Estimated by a model fitted to DFT

* Fm-3m Au(111) on P42/nmc Nb4O5(201): ML-predicted r2SCAN+rVV10 work of separation W_sep 1.7 J m-2
* GaAs(100) with a TaNi2(110) overlayer: ML-predicted r2SCAN+rVV10 (remark: this method failed a lab check: work of separation) work of separation W_sep 2.4 J m-2
* NdS2(100) with a SrNbO3(101) overlayer: ML-predicted r2SCAN+rVV10 (remark: this method failed a lab check: work of separation) work of separation W_sep 2 J m-2
* Fm-3m Rb2SnCl6(111) on P63mc InN(0001)A: ML-predicted r2SCAN+rVV10 work of separation W_sep 0.7 J m-2
* AgScO2(01-12) with a RbF(100) overlayer: ML-predicted r2SCAN+rVV10 work of separation W_sep 0.6 J m-2
* Al5C3N(0001) with a Te(10-10) overlayer: ML-predicted r2SCAN+rVV10 work of separation W_sep 0.4 J m-2
* Si(111) with a MoSi2(110) overlayer: ML-predicted r2SCAN+rVV10 (remark: this method failed a lab check: work of separation) work of separation W_sep 2.6 J m-2
* hexagonal NbN(10-10) with a Ni(100) overlayer: ML-predicted r2SCAN+rVV10 work of separation W_sep 3.2 J m-2
* ScB12(110) with an YB12(110) overlayer: ML-predicted r2SCAN+rVV10 work of separation W_sep 6.3 J m-2
* P63/mmc Hf(10-10) on Pnma TcP3(100): ML-predicted r2SCAN+rVV10 (remark: this method failed a lab check: work of separation) work of separation W_sep 5 J m-2
* Ca2Ge(001) with a PrHg(100) overlayer: ML-predicted r2SCAN+rVV10 (remark: this method failed a lab check: work of separation) work of separation W_sep 1.4 J m-2
* FeNi(101) with a HoTe(100) overlayer: ML-predicted r2SCAN+rVV10 work of separation W_sep 2.1 J m-2
* P-3m1 Sb2Te(0001) on P4/nmm BiOF(001): ML-predicted r2SCAN+rVV10 (remark: this method failed a lab check: work of separation) work of separation W_sep 0.3 J m-2
* MoP2(111) with a TiSi2(111) (Fddd) overlayer: ML-predicted r2SCAN+rVV10 work of separation W_sep 2.5 J m-2
* Tl(10-11) with a Ta2AlC(0001) overlayer: ML-predicted r2SCAN+rVV10 work of separation W_sep 2.3 J m-2
* rhombohedral LaAlO3(10-14) with a HfB2(0001) overlayer: ML-predicted r2SCAN+rVV10 (remark: this method failed a lab check: work of separation) work of separation W_sep 2.4 J m-2